Machine-learning estimates, not calculations

Pm-3m ScRh<sub>3</sub>(110)/P4<sub>2</sub>/mnm ZnF<sub>2</sub>(100) interface | surrogate r2SCAN+rVV10 (remark: this method failed a lab check: work of separation) | ideal work of separation (W<sub>sep</sub>) 1.7 J m⁻²